Estimated by a model fitted to DFT

w-aluminium nitride, (Sr_Al + S_N) complex by ML-predicted hybrid DFT (HSE06) → binding energy (positive if they attract) (S_N(+1) + Sr_Al(-1) → S_N–Sr_Al(0)) 0.56 eV
InGaZnO4 (indium gallium zinc oxide) (P2/m, no. 10), (Hf_Zn + Hf_Ga) complex, ordered alloy structure by ML-hybrid DFT (HSE06) → binding energy (positive if they attract) (Fermi level at the valence band's top) -0.36 eV